Machine-learning estimates (not first-principles results):

Within an ML model of a dielectric-dependent hybrid+SOC, the K$_{0.5}$Ag$_{0.5}$Ta$_{0.5}$Nb$_{0.5}$O$_3$–AgTaO$_3$ heterointerface on Ba$_{0.5}$Ca$_{0.5}$Hf$_{0.5}$Ti$_{0.5}$O$_3$(001) (remark: this method failed a lab check) is found to have a hole barrier from the first layer into the second of -0.27 eV.
Within an ML model of a dielectric-dependent hybrid+SOC, the NaTa$_{0.25}$Nb$_{0.75}$O$_3$–PbZr$_{0.25}$Ti$_{0.75}$O$_3$ heterointerface on AgSbO$_3$(001) (remark: this method failed a lab check) is found to have a hole barrier from the first layer into the second of -1.20 eV.
Within an ML model of a dielectric-dependent hybrid+SOC, the SrZr$_{0.75}$Sn$_{0.25}$O$_3$–Ca$_{0.5}$Pb$_{0.5}$SnO$_3$ heterointerface on Sr$_{0.5}$Pb$_{0.5}$SnO$_3$(001) (remark: this method failed a lab check) is found to have a hole barrier from the first layer into the second of -1.24 eV.
the NaNbO$_3$–K$_{0.5}$Na$_{0.5}$Nb$_{0.5}$Sb$_{0.5}$O$_3$ heterointerface on SrTiO$_3$(001) was studied in an ML model of a dielectric-dependent hybrid+SOC (remark: this method failed a lab check), where its hole barrier from the first layer into the second equals 0.36 eV.
Within an ML model of a dielectric-dependent hybrid+SOC, the KSbO$_3$–SrSnO$_3$ heterointerface on LaGaO$_3$(001) (remark: this method failed a lab check) is found to have a hole barrier from the first layer into the second of 0.18 eV.
Within an ML model of a dielectric-dependent hybrid+SOC, the Y$_{0.5}$Bi$_{0.5}$InO$_3$–AgTaO$_3$ heterointerface on KTa$_{0.5}$Sb$_{0.5}$O$_3$(001) (remark: this method failed a lab check) is found to have a hole barrier from the first layer into the second of 0.28 eV.
Within an ML model of a dielectric-dependent hybrid+SOC, the β-Al$_{1.25}$In$_{0.25}$Ga$_{0.5}$O$_3$–β-Al$_{0.75}$In$_{0.5}$Ga$_{0.75}$O$_3$ heterointerface on β-AlIn$_{0.25}$Ga$_{0.75}$O$_3$(001) (remark: this method failed a lab check) is found to have a hole barrier from the first layer into the second of -0.35 eV.
Within an ML model of a dielectric-dependent hybrid+SOC, the β-Al$_{0.75}$In$_{0.5}$Ga$_{0.75}$O$_3$–β-AlGaO$_3$ heterointerface on β-Al$_{0.5}$Ga$_{1.5}$O$_3$(−201) (remark: this method failed a lab check) is found to have a hole barrier from the first layer into the second of 0.55 eV.
Within an ML model of a dielectric-dependent hybrid+SOC, YAl0.5In0.5O3/LaAl0.75In0.25O3 on SrTiO3(001) (remark: this method failed a lab check) is found to have a hole barrier from the first layer into the second of -0.14 eV.
the β-(In$_{0.125}$Ga$_{0.875}$)$_2$O$_3$–β-Al$_{1.25}$In$_{0.25}$Ga$_{0.5}$O$_3$ heterointerface on β-Ga$_2$O$_3$(−201) was studied in an ML model of a dielectric-dependent hybrid+SOC (remark: this method failed a lab check), where its hole barrier from the first layer into the second equals 0.28 eV.
Ca0.5Pb0.5ZrO3/LaYO3 on BiScO3(001) was studied in an ML model of a dielectric-dependent hybrid+SOC (remark: this method failed a lab check), where its hole barrier from the first layer into the second equals 1.02 eV.
Within an ML model of a dielectric-dependent hybrid+SOC, NaNb0.5Sb0.5O3/PbTiO3 on SrTiO3(001) (remark: this method failed a lab check) is found to have a hole barrier from the first layer into the second of -1.71 eV.